Estimated by a model fitted to DFT

## alpha-quartz SiO2, extra N atom between lattice sites immediately neighbouring a single F interstitial
ML-HSE06 results
binding energy, neutral complex from neutral partners: 3.17 eV

## Ge-I, nearest-neighbor pair of a Sb_Ge substitution and Ga replacing a Ge atom
estimated HSE06 results
binding energy for E_F pinned at mid-gap: 0.44 eV